Within ML-r2SCAN meta-GGA, TaMoSn4 (space group F-43m, No. 216) is found to have a product of resistivity and mean free path of 25 ×10⁻¹⁶ Ω m². MgZrCoIr (space group F-43m, No. 216) was studied in ML-r2SCAN meta-GGA, where its product of resistivity and mean free path equals 19 ×10⁻¹⁶ Ω m². Within ML-r2SCAN meta-GGA, Sr6EuAl4Si10 (space group P4mm, No. 99) is found to have a product of resistivity and mean free path of 70 ×10⁻¹⁶ Ω m². Mg3Fe4As (space group P-4m2, No. 115) was studied in ML-r2SCAN meta-GGA, where its product of resistivity and mean free path equals 26 ×10⁻¹⁶ Ω m².